AgIn5Te8 [F-43m] / ML-r2SCAN+rVV10 / shear modulus G 12.7 GPa
Al0.1875Ga0.8125N/In0.25Al0.75N on AlN(0001) / ML-HSE06+SOC (remark: this method failed a lab check) / conduction band discontinuity ΔE<sub>c</sub> (positive if higher in In<sub>0.25</sub>Al<sub>0.75</sub>N) -0.28 eV